A fitted model's guesses for possibly hypothetical materials (not calculations)

With ML-r2SCAN meta-GGA, we obtain for TiPdAuZn (F-43m) a plasma frequency of 4.70 eV.